Surrogate-model predictions for materials that may not exist (not calculations)

When Zr2ReAgP (space group P4/mmm) is calculated with ML-DFT (r2SCAN), the luminous transmittance T_lum for a 10 nm thin film is 21 %. When SrScIrO6 (space group P312) is calculated with ML-DFT (r2SCAN), the luminous transmittance T_lum for a 10 nm thin film is 49 %. When VW3Mo4 (space group Pmm2) is calculated with ML-DFT (r2SCAN), the luminous transmittance T_lum for a 10 nm thin film is 16 %. When CaGa8 (space group I4/mmm) is calculated with ML-DFT (r2SCAN), the luminous transmittance T_lum for a 10 nm thin film is 9 %. When GdPt4Mg (space group F-43m) is calculated with ML-DFT (r2SCAN), the luminous transmittance T_lum for a 10 nm thin film is 20 %. We ran ML-DFT (r2SCAN) on Sr3Mg2In9 (space group Immm) and found that its luminous transmittance T_lum for a 10 nm thin film is 16 %. We ran ML-DFT (r2SCAN) on NpCr8Ge3As2 (space group Pmm2) and found that its luminous transmittance T_lum for a 10 nm thin film is 25 %. We ran ML-DFT (r2SCAN) on Au6AlGa5 (space group Immm) and found that its luminous transmittance T_lum for a 10 nm thin film is 16 %. We ran ML-DFT (r2SCAN) on Ir2AuSn (space group P6_3/mmc) and found that its luminous transmittance T_lum for a 10 nm thin film is 26 %. We ran ML-r2SCAN+rVV10 on BaSr3Cu16Te20 (space group I-43m) and found that its luminous transmittance T_lum for a 10 nm thin film is 68 %. We ran ML-DFT (r2SCAN) on Nb3Ni2 (space group I4/mmm) and found that its luminous transmittance T_lum for a 10 nm thin film is 16 %. We ran ML-DFT (r2SCAN) on BaRhPdSn2 (space group P4/nmm) and found that its luminous transmittance T_lum for a 10 nm thin film is 39 %.